1. 1L-ZrS3 contacted by As(0001): ML-r2SCAN+rVV10 unrelaxed work of separation 0.30 J/m²